Estimates from a network trained on simulations for possibly hypothetical materials (not simulated directly).

formula  symmetry  case  functional  remark  result
trigonal TlAl(SO₄)₂  P-3m1  -  ML-r2SCAN  -  bulk modulus K 54 GPa
monoclinic Rb₂TeBrClF₄  P2₁/c  -  ML-r2SCAN  -  formation energy -2.2 eV/atom
orthorhombic Ca₂HfO₄ (calcium hafnium oxide)  Pbam  Au dopant on a Ca site (Au_Ca)  ML-r²SCAN with HSE06 band edges  further charges may be stable  E(−1/0) - E_VBM 2.5 eV
ZnₓCd₁₋ₓSe (x = 0.1875)/In₀.₃₁₂₅Al₀.₆₈₇₅As₀.₃₇₅P₀.₆₂₅ heterojunction (substrate: ZnTe(110))  -  -  ML-HSE06+SOC  this method failed a lab check  valence band step from In₀.₃₁₂₅Al₀.₆₈₇₅As₀.₃₇₅P₀.₆₂₅ to Zn₀.₁₈₇₅Cd₀.₈₁₂₅Se -0.6 eV
TiN (001) on rutile-type IrO₂ (110)  -  -  ML-r²SCAN+rVV10  this method failed a lab check  separation work 3.0 J m⁻²
xenotime ErPO₄  -  F dopant on an O site (F_O), in the growth regime where the defect forms most readily  ML-r²SCAN with HSE06 band edges  further charges may be stable  E_form (EF at midgap) 1.5 eV
rhombohedral Cs₂Ca₃MgGe₈ (cesium calcium magnesium germanide)  R3m  (11-23) facet  ML-r2SCAN  -  ΔE_ads(OOH) at the r²SCAN level 1.8 eV
film of Cmcm SrSn (010) on Fm-3m PbF₂ (111), coincidence cell 2  -  -  ML-r²SCAN+rVV10  this method failed a lab check  ideal work of separation (W_sep) 0.9 J m⁻²